- tetragonal PdS (101) on top of monoclinic TaON (100): ML-r2SCAN+rVV10 shortest distance across 2.1 Å
- LuRh2Tl (Fm-3m): ML-r²SCAN elastic constant (C12) 122 GPa
- orthorhombic lanthanum zinc silicide La<sub>6</sub>ZnSi<sub>2</sub> (Immm, orthorhombic): ML-r²SCAN least unscreened plasma energy over polarisations 1.4 eV
- triclinic FrC<sub>6</sub>OF<sub>5</sub> (P-1, triclinic): ML-r2SCAN+rVV10 formation energy with spin-orbit coupling -1.1 eV/atom
- triclinic Ba<sub>6</sub>Lu<sub>3</sub>MnVO<sub>18</sub> (P-1, triclinic), at 300 K: ML-r2SCAN+U lattice thermal conductivity 2.6 W/(m K)
- cubic Ga<sub>3</sub>Fe<sub>2</sub>Co<sub>6</sub>Se<sub>3</sub>S<sub>12</sub> (Fd-3m, cubic): ML-GGA-PBEsol density 5.1 g/cm³
- tetragonal Y<sub>3</sub>Nb<sub>2</sub>O<sub>2</sub>N<sub>5</sub> (I4/mmm, tetragonal): ML-r²SCAN electron mass (in the ab plane) 0.19 m_e
- orthorhombic hafnium iridium silicide Hf<sub>2</sub>IrSi<sub>2</sub> (Immm, orthorhombic): ML-r²SCAN interband ε2 (0.75 eV) 33